Surrogate-model predictions for materials that may not exist

Calculations on amorphous Ta23Pb7.2Ca2.6O67.2 with ML-r2SCAN+rVV10 (remark: a learned potential made the glass) yield a Young's modulus (Y) of 67 GPa.
Calculations on amorphous Si28.9B8.1O49.1N13.9 with ML-r2SCAN+rVV10 (remark: a learned potential made the glass) yield a Young's modulus (Y) of 83 GPa.
With ML-r2SCAN+rVV10, we obtain for amorphous Te21.5Y11.3Si2.5O64.8 (remark: a learned potential made the glass) a Young's modulus (Y) of 54 GPa.
With ML-r2SCAN+rVV10, we obtain for amorphous Si45In34Ga21 oxide (remark: a learned potential made the glass) a Young's modulus (Y) of 84 GPa.
Calculations on amorphous Sn20.7Si12.7O66.7 with ML-r2SCAN+rVV10 (remark: a learned potential made the glass) yield a Young's modulus (Y) of 89 GPa.
Calculations on amorphous boron-phosphorus-hydrogen (48 at.% B, 42 at.% P and 10 at.% H, 2.696 g/cc) with ML-r2SCAN+rVV10 (remark: a learned potential made the glass) yield a Young's modulus (Y) of 227 GPa.
Calculations on amorphous Ge17Ti11.7Si4.7O66.7 with ML-r2SCAN+rVV10 (remark: a learned potential made the glass) yield a Young's modulus (Y) of 60 GPa.
Calculations on amorphous aluminum-boron-nitrogen-hydrogen (8 at.% Al, 13 at.% B, 53 at.% N and 26 at.% H, 2.359 g/cc) with ML-r2SCAN+rVV10 (remark: a learned potential made the glass) yield a Young's modulus (Y) of 180 GPa.